Estimated by a model fitted to DFT

crystal; symmetry; case; functional; remark; (0/−1) thermodynamic transition level below the conduction band edge [eV]
monoclinic HfO2; P21/c; Ta on Hf's site next to interstitial Li; ML-HSE06; shallow levels aren't counted; 0.11